Approximate values from a learned model (not simulated directly):

I4/mmm NbPd3(001) on Pa-3 ZnSe2(100) | ML-r2SCAN+rVV10 with HSE06 band edges (remark: this method failed a lab check) | Schottky barrier Φn: 1.32 eV
amorphous Si56B44 at 1.956 g/cm³ | ML-r2SCAN+rVV10 (remark: a learned potential made the glass) | E-modulus: 106 GPa
Ti₁₁Nb₃Ag₂S₈(201) (Cmmm) | ML-DFT-r2SCAN | work function: 3.76 eV
Ba₂Ca₃Nb₁₀O₃₀ (P1) | ML-DFT-HSE06 | predicted bandgap energy: 3.65 eV